Estimates for ideal, clean interfaces

Fm-3m LaSb(100) on C2 Ni5Ge3(100) by estimated r²SCAN+rVV10 → work of separation 2.21 J/m²
P6_3/mmc Tb(10-11)/P6_3/mmc BN(0001) junction by estimated r²SCAN+rVV10 (remark: this method failed a lab check: work of separation) → work of separation 0.62 J/m²
I4_1md NbAs(001)/I4/m Nb5Se4(110) junction by estimated r²SCAN+rVV10 → work of separation 2.9 J/m²
I4/mmm NbPd3(101)/Pnma Co2Si(001) junction by estimated r²SCAN+rVV10 → work of separation 5.15 J/m²
Na(110)/TiAl-terminated antiperovskite-type Ti3AlC(111) interface by estimated r²SCAN+rVV10 (remark: this method has passed no lab check, and failed one on pairs that react) → work of separation 1.21 J/m²
P6_3/mmc La(0001)/Pnma NiSi(001) junction by estimated r²SCAN+rVV10 → work of separation 3.04 J/m²
Fddd RuGa2(001) on P63/mmc LaSeF(0001) by estimated r²SCAN+rVV10 → work of separation 0.97 J/m²
R-3c NdAlO3(01-12)/Pca2_1 ZrO2(100) junction by estimated r²SCAN+rVV10 → work of separation 2.49 J/m²
I4/mcm Zr2Si(001)/P6/mmm VB2(10-12) junction by estimated r²SCAN+rVV10 → work of separation 4.45 J/m²
Cmc2_1 ZrGeTe4(010)/Fm-3m Na2S(111) junction by estimated r²SCAN+rVV10 → work of separation 0.24 J/m²
I4/mmm ZrAl3(001) on I4mm Pb2ZrTiO6(110) [perovskite (100)] by estimated r²SCAN+rVV10 (remark: this method failed a lab check: work of separation) → work of separation 2.02 J/m²
Fm-3m GeTe(100)/P6_3mc InN(11-20) junction by estimated r²SCAN+rVV10 → work of separation 1.81 J/m²